These calculated values have been blurred a little, so none is exact

According to approximate HSE06, In replacing a Hf atom next to an extra, interstitial Cu atom in monoclinic HfO2 (space group P21/c) has a stabilization energy of the pair in In_Hf(-1) + Cu_i(+3) → In_Hf–Cu_i(+2) of 0.62 eV.
According to approximate HSE06, a Cd_Ga substitution next to a Fe atom occupying a Ga site in wurtzite GaN has a E_B (neutral) of 0.29 eV.
According to approximate HSE06, the first-neighbour pair formed by an extra N atom between lattice sites and Ge substituting for Al in wurtzite AlN has an energy lowering upon pairing, Ge_Al(-1) + N_i(-1) → Ge_Al–N_i(-2) of 0.9 eV.
At the approximate HSE06 level, the nearest-neighbour configuration of a single H interstitial and an extra H atom between lattice sites in ZB InP shows a neutral-state association energy of 1.66 eV.
At the approximate HSE06 level, N on C's site next to N on C's site in 4H-SiC (space group P63mc) shows a complex binding energy with E_F at mid-gap of -0.41 eV.
According to approximate HSE06, Sn on In's site next to a vacancy of In in crystalline InGaZnO4, with Ga and Zn ordered in rows (remark: the host may rearrange around v_In(0)) has a binding energy (positive if they attract) (between neutral defects) of 2.31 eV.
According to approximate HSE06, gallium on the aluminum site next to hafnium in place of one aluminum atom in α-Al2O3 has a neutral-state association energy of 0.14 eV.
According to approximate HSE06, the N_O-V_O complex in hexagonal La2O3 (space group P-3m1) (remark: N_O–v_O(+6) has rearranged away from the named sites; N_O–v_O(+6) may not be converged; N_O(+4) may not be converged; a level of N_O–v_O may be missing) has a complex binding energy, N_O(+4) + v_O(+2) → N_O–v_O(+6) of -0.56 eV.
According to approximate HSE06, Mg on Ga's site next to a vacancy of Ga in zinc-blende GaP (remark: Mg_Ga–v_Ga(-1) can rearrange into a lower defect; Mg_Ga–v_Ga can rearrange into a lower defect; v_Ga can rearrange into a lower defect) has a binding energy for Mg_Ga(-1) + v_Ga(0) → Mg_Ga–v_Ga(-1) of 0.55 eV.
According to approximate HSE06, an interstitial Li atom with Ca on the Ga sublattice as its nearest neighbour in β-Ga2O3 has a charge-conserving binding energy for Ca_Ga(-1) + Li_i(+1) → Ca_Ga–Li_i(0) of 0.94 eV.
According to approximate HSE06, the Hf_Si-V_Si complex in β-Si3N4 (space group P63/m) (remark: the host may rearrange around Hf_Si–v_Si(-1); Hf_Si–v_Si can rearrange into a lower defect; v_Si can rearrange into a lower defect) has a binding energy (positive if they attract) (Hf_Si(0) + v_Si(-1) → Hf_Si–v_Si(-1)) of 1.88 eV.
At the approximate HSE06 level, one Sc atom in place of a host Zr atom immediately neighbouring the Mg-on-Zr substitution in monoclinic ZrO2 (remark: the host may rearrange around Mg_Zr–Sc_Zr(0); the host may rearrange around Mg_Zr(+1)) shows a complex binding energy, Mg_Zr(+1) + Sc_Zr(-1) → Mg_Zr–Sc_Zr(0) of 0.68 eV.
According to approximate HSE06, a complex of arsenic in place of one carbon atom and oxygen in place of one carbon atom in cubic diamond (C) has a binding energy for As_C(+1) + O_C(0) → As_C–O_C(+1) of 0.95 eV.
At the approximate HSE06 level, In replacing a Sn atom next to a N_O substitution in litharge-type SnO shows a binding energy for In_Sn(-1) + N_O(-1) → In_Sn–N_O(-2) of -0.38 eV.
At the approximate HSE06 level, the Hf_In-Zr_In complex in bixbyite In2O3 (space group Ia-3) shows a binding energy (positive if they attract) (Hf_In(+1) + Zr_In(+1) → Hf_In–Zr_In(+2)) of -0.67 eV.
At the approximate HSE06 level, interstitial H adjacent to the C_B substitutional defect in h-BN (space group P63/mmc) shows an energy gain upon C_B(+1) + H_i(+1) → C_B–H_i(+2) of -0.45 eV.